Machine-learning estimates, not calculations

- B20 PdGa(100)/hexagonal HfB2(11-20) interface: ML-predicted r2SCAN+rVV10 separation work 2.98 J/m²